Estimated by a model fitted to DFT

- tetragonal TiAl (110) grown on rhombohedral NaInSe2 (11-20): estimated r2SCAN+rVV10 (remark: this method failed a lab check: work of separation) work of separation 1.65 J/m²
- Cu3Au (111) coating on Ta2O5 (100): estimated r2SCAN+rVV10 (remark: this method failed a lab check: a work of adhesion's change between two substrates) work of separation 1.05 J/m²
- F-43m AlP(100) on P21/c Ca3WO6(010): estimated r2SCAN+rVV10 work of separation 1.68 J/m²
- hexagonal Zr5Si3 (10-10) grown on hexagonal HfB2 (10-11): estimated r2SCAN+rVV10 work of separation 4.03 J/m²
- hexagonal LaGa2 (10-11) grown on tetragonal MgF2 (110): estimated r2SCAN+rVV10 (remark: this method failed a lab check: work of separation) work of separation 0.62 J/m²
- cubic CsPbBr3 (110) grown on monoclinic Al2O3 (100): estimated r2SCAN+rVV10 work of separation 0.27 J/m²
- Cu (111) coating on IrSi (011): estimated r2SCAN+rVV10 (remark: this method has passed no lab check, and failed one on pairs that react) work of separation 3.15 J/m²
- tetragonal Gd2BiO2 (101) grown on orthorhombic Pt3Ge2 (100): estimated r2SCAN+rVV10 work of separation 1.93 J/m²
- cubic Fe4N (110) grown on tetragonal ScVO4 (101): estimated r2SCAN+rVV10 (remark: this method failed a lab check: work of separation) work of separation 1.78 J/m²
- rhombohedral B6O (01-12) grown on orthorhombic Zn2PN3 (100): estimated r2SCAN+rVV10 work of separation 3.12 J/m²
- cubic HfC (100) grown on cubic LaSn3 (110): estimated r2SCAN+rVV10 work of separation 1.57 J/m²
- cubic ThTe (111) grown on cubic ScRh3 (111): estimated r2SCAN+rVV10 work of separation 3.85 J/m²
- orthorhombic ZrSi (010) grown on hexagonal PtSn (10-10): estimated r2SCAN+rVV10 work of separation 1.69 J/m²
- I4/mmm K2HgO2(001) on Cmc21 HfGeTe4(010): estimated r2SCAN+rVV10 work of separation 0.24 J/m²
- P63/mcm Ta5N6(0001) on R-3m Sb(0001): estimated r2SCAN+rVV10 work of separation 1.71 J/m²
- Ga (010) coating on Si-terminated Mo3Si (110): estimated r2SCAN+rVV10 (remark: this method has passed no lab check, and failed one on pairs that react) work of separation 2.02 J/m²